| formula | space group | case | functional | remark | result |
|---|---|---|---|---|---|
| MnNi6Zn | Fm-3m | - | ML-r2SCAN | - | Drude plasma energy ħΩ_p 5.46 eV |
| triclinic CoTi3V2(PO4)6 | P1, No. 1 | - | ML-HSE06 | - | estimated E_gap 1.42 eV |
| ZrTe2 (0001)/HfS2 (0001) | - | - | ML-r2SCAN+rVV10 with HSE06 band edges | this method failed a lab check | barrier height ΦBn 0.37 eV |
| tetragonal C10H8CdN2O4S | P-421m, No. 113 | - | ML-r2SCAN+rVV10 | - | electron effective mass m* 6.6 mₑ |
| amorphous germanium gallium tungsten oxide (Ge0.47Ga0.38W0.15O1.96) | - | - | ML-r2SCAN with HSE06's shift | a learned potential made the glass; this method failed a lab check | estimated Tauc optical gap 4.41 eV |
| monoclinic YRuTaO6 | Cm, No. 8 | (110) face | ML-r2SCAN | - | E_surf 1.26 J m⁻² |
| Ru (11-20)/PtSe2 monolayer | - | - | ML-r2SCAN+rVV10 | - | unrelaxed work of separation W_sep 3.88 J m⁻² |
| monoclinic RbLiSeO4 | P21/c, No. 14 | - | ML-HSE06 | - | ε_inf 2.30 |
| orthorhombic PtZn3Sn4 | Cmce, No. 64 | (010) face | an ML model of the study of adsorption in HSE06+D4 (starting from r2SCAN+rVV10's structures) | - | HSE06+D4 adsorption energy of oxygen 0.58 eV |
| orthorhombic GeAsSe | Pnna, No. 52 | substitutional chlorine on the selenium site (Cl_{Se}) | ML-DD-RSH-CAM | further charges may be stable | (0/+1) level relative to the valence band maximum 1.66 eV |
| tetragonal Zr2Ca2Zn | P4/mbm, No. 127 | - | ML-r2SCAN | - | formation energy per atom 0.04 eV per atom |
| bcc tantalum metal | - | Cr as a dilute alloying solute | ML-r2SCAN | - | heat of solution with respect to the pure elemental solute 0.47 eV |
| Ag | P63/mmc | dilute Al solute | ML-r2SCAN | - | heat of solution with respect to the pure elemental solute -0.16 eV |
| RhAu5Zn6 | Immm | (001) surface | ML-r2SCAN | - | E_surf 1.00 J m⁻² |
| amorphous bismuth tantalum oxide (Bi0.55Ta0.45O1.95) | - | - | ML-r2SCAN with HSE06's shift | a learned potential made the glass; this method failed a lab check | estimated Tauc optical gap 3.89 eV |
| Cu3Au (111) on a ThO2 (110) (fluorite type) substrate | - | - | ML-r2SCAN+rVV10 | this method failed a lab check | work of separation W_sep 0.94 J m⁻² |
| TaON (100)/GeSb2Te4 (0001) heterostructure | - | - | ML-r2SCAN+rVV10 with HSE06 band edges | - | valence band offset of TaON with respect to GeSb2Te4 -2.75 eV |
| amorphous Sb16Ga12Se34Te38 | - | - | ML-r2SCAN with HSE06's shift | a learned potential made the glass; this method failed a lab check | estimated Tauc optical gap 0.83 eV |
| tetragonal NiCu2O4 | I41/a, No. 88 | - | ML-r2SCANh | - | ε(0) 13.1 |
| monoclinic C6H18SSi2 | C2/c, No. 15 | substitutional nitrogen on the sulfur site (N_{S}) | ML-HSE06 | further charges may be stable | (-1/0) level relative to the valence band maximum 2.84 eV |
| rhombohedral V3Al2 | R-3c, No. 167 | - | ML-r2SCAN | - | electron-phonon resistivity at 300 K 71 micro-ohm cm |
| MoP on SiGe(001) | - | - | ML-r2SCAN with HSE06 band edges | this method failed a lab check | barrier height ΦBn 0.68 eV |
| orthorhombic Ge2ON2 | Amm2, No. 38 | - | ML-r2SCAN | - | electronic part of the relative permittivity at the r²SCAN level 3.69 |
| trigonal LaScWO6 | P-31c, No. 163 | - | ML-r2SCAN | - | electron effective mass m* 2.64 mₑ |
| cubic Ca3SnO | Pm-3m, No. 221 | (110) face | ML-r2SCAN+rVV10 | - | work function φ 1.92 eV |
| trigonal ordered CdTe0.5S0.5 | P3m1, No. 156 | - | ML-r2SCAN and r2SCAN+rVV10 | - | ε_inf 6.66 |
| film of Al3Zr on a-Al2O3, interfacial oxygen 7 nm⁻² | - | - | ML-r2SCAN | a learned potential made the glass | unrelaxed work of separation 2.44 J m⁻² |
| P-3m1 TiTe2(0001) on Fm-3m TiC(100) | - | - | ML-r2SCAN+rVV10 | this method failed a lab check | work of separation W_sep 0.55 J m⁻² |
| Ar (111)/Y4C5 (100) | - | - | ML-r2SCAN+rVV10 | this method failed a lab check | work of separation W_sep 0.23 J m⁻² |
| orthorhombic Ti2Zn2In3FeO12 | Pca21, No. 29 | - | ML-r2SCAN+rVV10 | - | electron effective mass m* 2.72 mₑ |
| hexagonal TiMnB3 | P63/mmc, No. 194 | - | ML-r2SCAN | - | G-modulus 215 GPa |
| CsBrO3 | Pnma | (101) surface | ML-r2SCAN+rVV10 | - | E_surf 0.25 J m⁻² |